Output of a DFT surrogate for materials that may not exist (not simulated directly).

| Compound | Space group | Method | Light transmittance τv of a 10 nm layer [%] |
|---|---|---|---|
| ErS3Si2 | P6/mmm | ML-r2SCAN meta-GGA | 63 |